A fitted model's guesses.

ML-DFT-r2SCAN run on CaAu6Ge2 (P6/mmm, no. 191) finished: reflectance (650 nm) = 62.8 %
ML-DFT-r2SCAN run on MnGe3 (I4/mmm, no. 139) finished: lowest plasma frequency = 3.99 eV
ML-DFT-r2SCAN run on VAlP2 (Pmn21, no. 31) finished: universal anisotropy index = 0.37
ML-DFT-r2SCAN run on Sr5Bi6 (Immm) finished: rms Fermi velocity = 5.77 ×10⁵ m/s
ML-DFT-r2SCAN run on BaPt2SbAs (P21/m) finished: lowest plasmon = 12.5 eV
ML-r2SCAN+rVV10 shifted to the HSE06 gap run on N12H16O2 (Pmmn, no. 59) finished: efficiency of an ideal solar cell 0.5 μm thick by direct absorption = 0.0 %
ML-r2SCAN+rVV10 run on Tb2AsPS8 (C2/m, no. 12), T = 300 K finished: median free path (heat carriers) = 22.2 nm
ML-DFT-r2SCAN run on Ba10Pt3Pb5Au2 (Cm, no. 8) finished: interband ε2 (0.5 eV) = 22.1
ML-r2SCAN+rVV10 run on Ba3Sr3Te2Se8 (R3, no. 146) finished: volume = 32.9 Å³/atom
ML-r2SCAN+rVV10 run on Cu2Se3 (Pmn21, no. 31) finished: universal anisotropy index = 1.00
ML-DFT-r2SCAN run on Ba2ScPt4Si3 (P-4m2) finished: density = 9.6 g/cm³
ML-DFT-r2SCAN run on Er7Tl3N2 (Cmmm, no. 65) finished: interband ε2 (0.75 eV) = 17.7
ML-r2SCAN+rVV10 run on Y8Sc2Al3Ga8Co2 (F-43m, no. 216) finished: Young's modulus = 126 GPa
ML-DFT-r2SCAN run on Ir3In (P63/mmc, no. 194) finished: vibrational free energy (298 K) = -40 meV/atom
ML-DFT-HSE06 run on Al5C3N (P63mc, no. 186), boron incorporated on the carbon sublattice (B_C) (remark: further charges may be stable) finished: transition level below conduction band (0/-1) = 1.53 eV
ML-DFT-r2SCAN run on Ge2Ti7O6 (C2/m, no. 12) finished: vibrational free energy (50 K) = 59.5 meV/atom
ML-DFT-r2SCAN run on Sr2PtGe3 (Fmmm, no. 69) finished: permittivity at 633 nm (ε1) = 6.1
ML-DFT-r2SCAN run on Cu2Te2O5Br2 (P-4) finished: electron mass (along c) = 11.4 m_e
ML-DFT-r2SCAN run on La3Si3Ag6SnGe2 (P-4m2, no. 115) finished: cohesive energy with spin-orbit coupling = 4.01 eV/atom
ML-DFT-r2SCAN run on Ho2Zn (P63/mmc, no. 194) finished: reflectance (550 nm) = 51.3 %
ML-DFT-r2SCAN run on LiGaSe2 (Pna21, no. 33), T = 300 K finished: lattice thermal conductivity = 7.9 W/(m K)
ML-DFT-r2SCAN run on Ti5ZrIr6 (Immm) finished: least unscreened plasma energy over polarisations = 2.87 eV
ML-DFT-r2SCAN run on Li31FeO8SBr15 (Cm) finished: lead of parallel spins over the best other order = 1 meV per magnetic atom
ML-DFT-r2SCAN run on Hf8Co12NiAg3 (Pmmn) finished: interband ε2 (0.5 eV) = 48